None of the values below was calculated or measured; each is a machine-learned estimate of what the named method would yield. Some random noise has been added.

In ML-r2SCAN meta-GGA, the interface segregation energy associated with an extra W atom between lattice sites at the interface between NiGe (MnP type) and Ge(111) (remark: an idealized interface) is -2.6 eV.
Entry for Al at an interstitial site in the interfacial region of NbRh3/Si(001) (remark: an idealized interface): ML-r2SCAN meta-GGA segregation energy = -2.8 eV.
Density functional theory with ML-r2SCAN meta-GGA puts the interfacial segregation energy (energy at the preferred interface site, taking the semiconductor interior as zero) for a single P atom replacing Si at the interface of Si(111) with an overlayer of Y3Ge5 (AlB2 type with ordered vacancies) (remark: an idealized interface) at about -0.9 eV.
Within ML-r2SCAN meta-GGA, the best-site segregation energy for one Al atom in an interstitial position at the interface of Si(111) with an overlayer of Zr5Ge3 (remark: an idealized interface) comes to -3.3 eV.
In this work, the segregation energy for one Na atom in an interstitial position at an interface site in the TiAl/Si(001) stack (remark: an idealized interface) at the ML-r2SCAN meta-GGA level is -0.9 eV.
At the ML-r2SCAN meta-GGA level, the interface segregation energy for Se substituting for Ge at the interface of Ge(001) with an overlayer of Hf5Si3 (remark: an idealized interface) is -3.41 eV.
